Calculated results with some random noise added

monoclinic HZO (Pc, no. 7), Va$_{\mathrm{Zr}}$–H$_{\mathrm{i}}$, ordered alloy phase by approximate HSE06 (remark: v_Zr–H_i(-5) may not be converged; v_Zr can rearrange into a lower defect) => E$_{bind}$ for (Va$_{\mathrm{Zr}}$-H$_{\mathrm{i}}$)$^{-5}$ from Va$_{\mathrm{Zr}}^{-4}$ + H$_{\mathrm{i}}^{-1}$ (isolated defects minus complex) 0.01 eV
beta-gallium(III) oxide, Ti$_{\mathrm{Ga}}$–Va$_{\mathrm{Ga}}$ by approximate HSE06 (remark: v_Ga can rearrange into a lower defect) => E$_{bind}$ for (Ti$_{\mathrm{Ga}}$-Va$_{\mathrm{Ga}}$)$^{0}$ from Ti$_{\mathrm{Ga}}^{+1}$ + Va$_{\mathrm{Ga}}^{-1}$ (isolated defects minus complex) 0.68 eV
4H-silicon carbide (P6$_3$mc, no. 186), S$_{\mathrm{C}}$–O$_{\mathrm{i}}$ by approximate HSE06 => E$_{bind}$ for E$_F$ = E$_v$ + E$_g$/2 (isolated defects minus complex) 0.23 eV
sapphire (aluminum oxide), Ge$_{\mathrm{Al}}$–La$_{\mathrm{Al}}$ by approximate HSE06 => E$_{bind}$ for (Ge$_{\mathrm{Al}}$-La$_{\mathrm{Al}}$)$^{-1}$ from Ge$_{\mathrm{Al}}^{-1}$ + La$_{\mathrm{Al}}^{0}$ (isolated defects minus complex) 0.7 eV
wurtzite AlN (P63mc), B on Al's site next to Y on Al's site by approximate HSE06 => E$_{bind}$ for neutral defects (isolated defects minus complex) 0.36 eV
monoclinic HfO2 (P21/c), N on O's site next to N on O's site by approximate HSE06 => E$_{bind}$ for (N$_{\mathrm{O}}$-N$_{\mathrm{O}}$)$^{+1}$ from N$_{\mathrm{O}}^{-1}$ + N$_{\mathrm{O}}^{+2}$ (isolated defects minus complex) 2.63 eV
rutile germania (P4$_2$/mnm, no. 136), H$_{\mathrm{i}}$–H$_{\mathrm{i}}$ by approximate HSE06 => E$_{bind}$ for n-type limit, E$_F$ = E$_c$ (isolated defects minus complex) -0.24 eV
wurtzite gallium nitride (P6$_3$mc, no. 186), Al$_{\mathrm{Ga}}$–Va$_{\mathrm{Ga}}$ by approximate HSE06 => E$_{bind}$ for (Al$_{\mathrm{Ga}}$-Va$_{\mathrm{Ga}}$)$^{-1}$ from Al$_{\mathrm{Ga}}^{0}$ + Va$_{\mathrm{Ga}}^{-1}$ (isolated defects minus complex) 0.28 eV
cubic diamond (carbon), N$_{\mathrm{C}}$–Sn$_{\mathrm{C}}$ by approximate HSE06 => E$_{bind}$ for neutral defects (isolated defects minus complex) 1.22 eV
monoclinic IGZO (P2/m, no. 10), Sn$_{\mathrm{Ga}}$–Va$_{\mathrm{In}}$, ordered alloy phase by approximate HSE06 (remark: Sn_Ga–v_In(-2) can rearrange into a lower defect; Sn_Ga–v_In can rearrange into a lower defect) => E$_{bind}$ for n-type limit, E$_F$ = E$_c$ (isolated defects minus complex) 1.07 eV
cubic indium(III) oxide, Al$_{\mathrm{In}}$–Ga$_{\mathrm{In}}$ by approximate HSE06 => E$_{bind}$ for (Al$_{\mathrm{In}}$-Ga$_{\mathrm{In}}$)$^{0}$ from Al$_{\mathrm{In}}^{0}$ + Ga$_{\mathrm{In}}^{0}$ (isolated defects minus complex) -0.19 eV
germanium-I, Al$_{\mathrm{Ge}}$–S$_{\mathrm{Ge}}$ by approximate HSE06 => E$_{bind}$ for p-type limit, E$_F$ = E$_v$ (isolated defects minus complex) 1.11 eV